The following values are all machine-learning estimates of the named functional's results, rather than calculations or measurements. Some random noise has been added.

Note on a cluster of four Zn substituted next to a vacancy in α-germanium with an interstitial sulfur atom attached (remark: all defects neutral): incremental interstitial binding energy with surrogate HSE06 is 5.5 eV.
Note on the Pd(111)/ZnO(11-20) (wurtzite type) stack with a sheet density of 1.4e15 oxygen atoms per cm² between the layers (remark: this method failed a lab check: a work of adhesion's change between two substrates): work of separation (relaxed, with the impurity staying on whichever surface gives the lower energy) with surrogate r2SCAN+rVV10 is 0.7 J m-2.
Going by surrogate r2SCAN, the relaxed separation energy per unit area for RuO2(100) (rutile type) covered first with 9.3 atoms/nm² of hydrogen and then with CuPd(110) (remark: not checked against measurements) should be about 0.84 J m-2.
Within surrogate r2SCAN, the dopant segregation energy (best interface site relative to the semiconductor interior, negative if the interface is preferred) for an interstitial aluminum atom at the interface of SiGe(110) with an overlayer of Cu (remark: an idealized interface) comes to -2.6 eV.
